Estimates, from a fitted model

# ML-estimated average atomic volume [Å³/atom]; ML-estimated highest phonon frequency [cm-1]; ML-estimated thermal conductivity [W/(m K)]; ML-estimated Debye characteristic temperature [kelvins]
V4Ni3H20C4N2O12: 8.92 2977 2.03 440
ScDyTeO6: 12.62 757 4.45 470
Er2Si17: 17.95 456 18.4 480
NiK5SO2: 26.3 562 1.59 250
H5Pd9INCl2O2: 13.94 1633 5.1 210
Fe0.9Co0.1B: 8.23 773 15.4 710
BiAsGeO6: 12.05 810 4.00 430
ZnSb2WO7: 13.93 902 1.35 290